Estimated by a model fitted to DFT

Be(0001) on WO2(111) by surrogate r2SCAN+rVV10 (remark: this method has passed no lab check, and failed one on pairs that react) => work of separation (WoS) 1.68 J m⁻²
NiAl(110) on N-terminated Ti3AlN(111) by surrogate r2SCAN+rVV10 (remark: this method has passed no lab check, and failed one on pairs that react) => work of separation (WoS) 2.76 J m⁻²
Ni3Si(100) (Pm-3m)/Nb2Se3(10-1) (P21/m) by surrogate r2SCAN+rVV10 => work of interfacial separation 2.11 J m⁻²
Fm-3m Pd(111) on Im-3m Mo(111) by surrogate r2SCAN+rVV10 => work of interfacial separation 4.58 J m⁻²
TiC(100) (Fm-3m)/NiSb(10-11) (P63/mmc) by surrogate r2SCAN+rVV10 => work of interfacial separation 2.1 J m⁻²
RbCaF3(100) (Pm-3m)/CuCl(110) (F-43m) by surrogate r2SCAN+rVV10 => work of interfacial separation 0.23 J m⁻²
AlSb(111)A (F-43m)/MgBe2N2(0001) (P-3m1) by surrogate r2SCAN+rVV10 => work of interfacial separation 0.57 J m⁻²
Ga2Se3(010) (Cc)/Bi2Sn2O7(110) (Fd-3m) by surrogate r2SCAN+rVV10 => work of interfacial separation 0.72 J m⁻²
Mo5Si3(110) (I4/mcm)/Rh2P(110) (Fm-3m) by surrogate r2SCAN+rVV10 => work of interfacial separation 3.59 J m⁻²
Fm-3m NbN(100) on I-4 BPO4(100) by surrogate r2SCAN+rVV10 (remark: this method failed a lab check: work of separation) => work of interfacial separation 0.71 J m⁻²
P63/mmc Os(10-11) on R-3c Ga2O3(01-12) by surrogate r2SCAN+rVV10 (remark: this method failed a lab check: work of separation) => work of interfacial separation 2.17 J m⁻²
PtTe(0001) (R-3m)/W5Si3(100) (I4/mcm) by surrogate r2SCAN+rVV10 => work of interfacial separation 1.38 J m⁻²